Learned estimates of DFT results for materials that may not exist (not calculations)

With ML-r²SCAN+rVV10, we obtain for amorphous Si73Ti15P7Y5 oxide (remark: a learned potential made the glass) a mean cation coordination number of 4.17. With ML-r²SCAN+rVV10, we obtain for glassy tin magnesium oxide (Sn0.77Mg0.23O1.77) (remark: a learned potential made the glass) a mean cation coordination number of 5.69.